Estimates, from a fitted model

# ML-estimated forbidden gap [electron volts]; ML-estimated average volume per atom [Å³]; ML-estimated formation energy [eV/atom]; ML-estimated thermal conductivity [W/mK]; ML-estimated linear thermal expansivity [10⁻⁶/K]
Ga0.6As1.4Se0.15 1.19 22.9 -0.30 3.3 9.5
SmO2Se 3.23 16.83 -2.57 3.3 11.8
Ta2Rb3SbS11 2.13 26.8 -0.95 0.73 27.1
AlGd4SbTe9 0.68 30.6 -1.17 0.57 14.4
Sr0.94Ba0.06CoF5 (strontium barium cobalt fluoride) 3.10 13.45 -3.05 1.7 16.4
CaMg3O4 (calcium magnesium oxide) 7.00 10.50 -3.14 12 11.7
K2Mg0.2Hg2.8Sn2S8 2.46 27.1 -0.68 0.59 18.3
SnZr0.7Ti0.3Se3 (tin zirconium titanium selenide) 0.83 25.3 -1.02 0.79 12.1